All values below are estimates from a machine-learned model of what the named method would give, not calculations or measurements. Some random noise has been added.

Here the neutral binding energy (referenced to the two isolated neutral defects, positive if pairing is favoured) for the As-on-O substitution next to N substituting for O in La2O3 (P-3m1) is given by estimated HSE06 as 0.3 eV.
System: Ag(001) bonded to corundum-type In2O3(0001) with 1.3e15 atoms/cm² of P in between (remark: this method failed a lab check: a work of adhesion's change between two substrates); functional: estimated r2SCAN+rVV10; work of separation (relaxed separated slabs minus the joined interface, per unit area, with the impurity on its preferred side): about 0.9 J/m2.
The work of separation for the W(110)-on-S-ended Ti2SC(0001) (211 MAX structure) interface carrying 3/4 ML of C (remark: not checked against measurements), according to estimated r2SCAN, is 0.73 J/m2.
Method: estimated HSE06; property: defect-pair binding energy; structure: the Fe_i defect with the C_O substitutional defect as its nearest neighbour in litharge-type SnO (remark: all defects neutral); value: about 1.71 eV.
If you need the binding energy for Mg occupying one Si site as a nearest neighbour of one Sn atom in place of a host Si atom in SiGe (F-43m) (remark: all defects neutral), estimated HSE06 gives 0.31 eV.
With estimated HSE06, the neutral binding energy (referenced to the two isolated neutral defects, positive if pairing is favoured) for Sb at a site normally held by Ge and a single S interstitial side by side in Ge is about 0.2 eV.
If you need the relaxed work of separation (cost per unit area of detaching the film, with the impurity on the more favourable face) for the Cu(111)/TiN(001) (rock salt structure) boundary decorated with B at a dose of 7.0e14 cm^-2 (remark: this method has passed no lab check, and failed one on pairs that react), estimated r2SCAN+rVV10 gives 3.4 J/m2.
In estimated HSE06, the binding energy (drop in energy from two distant neutral defects to one neutral pair) associated with the F-on-S substitution with one O atom in an interstitial position as its nearest neighbour in zinc-blende ZnS is 4.04 eV.
We report the estimated r2SCAN+rVV10 work of separation for W(110) on orthorhombic perovskite-type CaZrO3(001) with 3.3 F atoms per square nanometre where the two meet (remark: this method failed a lab check: a work of adhesion's change between two substrates) as 2.3 J/m².
This section concerns Sn(100) deposited over Al at a coverage of 1.42 ML on fluorite-type CoSi2(111) (remark: not checked against measurements), whose relaxed separation energy per unit area in estimated r2SCAN is 0.94 J/m2.
As for the Pd interstitial at the buried interface of Mo3Si-covered Ge(111) (remark: an idealized interface), the bulk-to-interface segregation energy with estimated r2SCAN comes out at -2.55 eV.
Property: interfacial work of separation (both surfaces relaxed, impurity retained by the one that binds it more strongly); system: Au(001) bonded to TaB(101) (CrB structure) with 1.11 ML of O in between (remark: not checked against measurements); estimated r2SCAN value: 0.09 J/m2.
For the C_Se substitutional defect and O occupying one Se site in adjacent positions in the monolayer WSe2 lattice, the binding energy (energy released when two neutral defects form a neutral pair) expected from estimated HSE06 is 0.2 eV.
In this work, the segregation energy per atom (most stable interface position minus a position inside the semiconductor) for the Ga_Si substitutional defect at the interface that Si(001) forms with Nb2Se (remark: an idealized interface) at the estimated r2SCAN level is -1.4 eV.
Entry for a vacant site bordered by one Al and three Sb in substitutional positions in silicon (remark: all defects neutral): estimated HSE06 cumulative binding energy = 5.95 eV.
According to estimated r2SCAN, the impurity-modified work of separation for In(101) in contact with Al-ended AlB2(0001) (aluminium diboride structure) across an interface containing an amount of P equivalent to 0.14 ML (remark: not checked against measurements) equals 0.87 J/m².
Note on the nearest-neighbour pair of the Al interstitial and O substituting for Ge in SiGe: neutral-pair binding energy (positive when the pair is more stable than its separate neutral parts) with estimated HSE06 is about 3.78 eV.
